Estimates, from a fitted model

# ML-estimated volume modulus [GPa]; ML-estimated melting point [K]; ML-estimated energy of formation [eV per atom]; ML-estimated highest optical mode frequency [cm-1]; ML-estimated thermal conductivity [W/(cm K)]
P2Pd0.05Ni0.95 | 143 1366 -0.45 468 0.118
ScCrAl₂O₆ | 211 2333 -3.27 792 0.057
SrMgSi₂O₆ | 104 1678 -3.33 1084 0.0424
Cr0.94In0.06Te1.6 | 42.3 1235 -0.38 235 0.0173
Mn₀.₅₉₂Zn₀.₁₄₈Fe₀.₁₈Mg₀.₀₈Al₂O₄ | 202 1963 -3.08 818 0.062
In₂AlO₆ | 188 1737 -1.95 817 0.078
Sc₂BS | 117 2059 -1.43 575 0.239
BaGe₃PdO₉ | 80 1450 -1.89 874 0.0237